Estimates, from a fitted model

Columns: ML-estimated volume per atom [Å³]; ML-estimated bulk modulus B [gigapascals]
PrAs<sub>12</sub>, 23 48
TaSiNi<sub>2</sub>O<sub>4</sub>, 11.4 140
Mo<sub>2</sub>KH<sub>3</sub>O<sub>6</sub>, 11.9 46
Sr2Zr0.25In0.75, 40 23
thallium tin triiodide, 40 17
Pb<sub>4</sub>Pt<sub>3</sub>Na, 22 80
Ni0.05Zn0.95O, 11.9 140
NiPH<sub>4</sub>O<sub>5</sub>F, 9.2 54
BaH<sub>5</sub>C<sub>7</sub>NO<sub>5</sub>, 10.8 21
TiGe3O8, 9.9 210
VCo<sub>2</sub>Sn<sub>0.6</sub>Ag<sub>0.4</sub>, 13.3 190
KCsI<sub>2</sub>O<sub>6</sub>, 19.2 22
Sn<sub>2</sub>Al<sub>2</sub>Ni<sub>2</sub>Se<sub>9</sub> (#60), 23 47
Nb<sub>6</sub>Ge<sub>8</sub>Au, 16.6 160
KNaZn3S3O13, 13.3 45
MgMnSn, 21 47
BaCsH<sub>3</sub>, 25 15
LiSr3O4, 15.3 90
Pd<sub>2</sub>RbBr<sub>5</sub>, 30 13
Al<sub>4</sub>Ca<sub>5</sub>, 28 40
Cs<sub>5</sub>SbP<sub>4</sub>O<sub>14</sub>, 18.7 26
CuGa<sub>0.58</sub>In<sub>0.42</sub>Te<sub>2</sub>, 28 47
Gd2SnBr2, 32 32
W<sub>3</sub>Tc<sub>4</sub>Cu<sub>9</sub>O<sub>32</sub>, 12.9 71
LaH<sub>12</sub>C<sub>2</sub>I<sub>3</sub>O<sub>2</sub>, 15.0 13
BaGdCsTe<sub>3</sub>, 41 22
CsSi<sub>2</sub>N<sub>3</sub>, 13.6 140
Be<sub>2</sub>B<sub>0.25</sub>Tl<sub>0.75</sub>O<sub>3</sub>F, 10.7 110
DyGe2Pd, 18.8 110
Eu2MgZnAg (P4/mbm), 28 32
Ag<sub>3</sub>SeBr (#221), 23 44
Li<sub>4</sub>SbC<sub>4</sub>N<sub>2</sub>F<sub>7</sub>, 12.9 22